Estimates for ideal, clean interfaces

VN(100)/Zn2SnO4(010) [spinel (110)] interface
functional: ML-estimated r2SCAN+rVV10
remark: this method failed a lab check: work of separation
work of separation: 2.44 J m⁻²

hexagonal Co(0001)/tetragonal BaTiO3(100) interface
functional: ML-estimated r2SCAN+rVV10
remark: this method failed a lab check: work of separation
work of separation: 1.66 J m⁻²

hexagonal CdS(0001)B/KLaTe2(0001) interface
functional: ML-estimated r2SCAN+rVV10
work of separation: 0.68 J m⁻²

ThTe(111)/Ca4As2O(001) interface
functional: ML-estimated r2SCAN+rVV10
remark: this method failed a lab check: work of separation
work of separation: 1.21 J m⁻²

Co2FeAl(111)/NbAs(103) interface
functional: ML-estimated r2SCAN+rVV10
work of separation: 3.24 J m⁻²

tetragonal MoO2(100)/Pd4S(110) interface
functional: ML-estimated r2SCAN+rVV10
work of separation: 1.43 J m⁻²

Pt(001)/Mg-terminated KMgF3(001) (cubic perovskite structure) stack
functional: ML-estimated r2SCAN+rVV10
remark: this method failed a lab check: a work of adhesion's change between two substrates
work of separation: 0.55 J m⁻²

LiGa(100)/Ca2PI(0001) interface
functional: ML-estimated r2SCAN+rVV10
remark: this method failed a lab check: work of separation
work of separation: 0.22 J m⁻²

Zr5Te6(10-11)/SrF2(110) interface
functional: ML-estimated r2SCAN+rVV10
remark: this method failed a lab check: work of separation
work of separation: 0.55 J m⁻²

P4/mmm CoPt(001) on Fd-3m HfMo2(100)
functional: ML-estimated r2SCAN+rVV10
work of separation: 5.26 J m⁻²

ZrSiS(001)/WN(10-12) interface
functional: ML-estimated r2SCAN+rVV10
work of separation: 2.11 J m⁻²

Ta4AlC3(0001)/Sc2O2S(0001) interface
functional: ML-estimated r2SCAN+rVV10
remark: this method failed a lab check: work of separation
work of separation: 1.6 J m⁻²